In place of calculations or measurements, all entries below give a machine-learned model's estimate of what the named method would yield. Some random noise has been added.

According to surrogate r2SCAN, the interface segregation energy (referenced to the dopant inside the semiconductor, negative if the best interface site attracts it) for a single Be atom replacing Ge at an interface site in the TiSi2/Ge(001) stack (remark: an idealized interface) equals -1.3 eV.
Question: For a single C interstitial at the junction of CoSi (FeSi type) and Ge(111) (remark: an idealized interface), what is the bulk-to-interface segregation energy in surrogate r2SCAN? Answer: -2.0 eV.
According to surrogate r2SCAN, the bulk-to-interface transfer energy (dopant energy at the best interface site minus that in the semiconductor) for the Bi-on-Si substitution at the plane of contact between Os and Si(001) (remark: an idealized interface) equals about -1.47 eV.
The table lists the surrogate r2SCAN segregation energy (negative when the best interface site is more stable than a site inside the semiconductor) for the Al interstitial at the junction of Mo3Si and Ge(111) (remark: an idealized interface) as -3.10 eV.
When an interface between HfN (rock salt) and SiGe(110) containing substitutional Be on the Si site (remark: an idealized interface) is treated with surrogate r2SCAN, the dopant segregation energy (positive if the dopant prefers the semiconductor interior to every interface site) is about -0.3 eV.
Question: For Ge occupying one Si site at the BaSi/Si(001) interface (remark: an idealized interface), what is the bulk-to-interface segregation energy in surrogate r2SCAN? Answer: about -0.7 eV.
Based on surrogate r2SCAN, the interface segregation energy for the NiSi2/Ge(001) heterointerface hosting Li at an interstitial site (remark: an idealized interface) is estimated at -1.0 eV.
